1. tetragonal Ca1 Ga6 Si2 (P4/mmm): ML-DFT-r2SCAN ρλ along the most favorable axis 10 ×10⁻¹⁶ Ω m²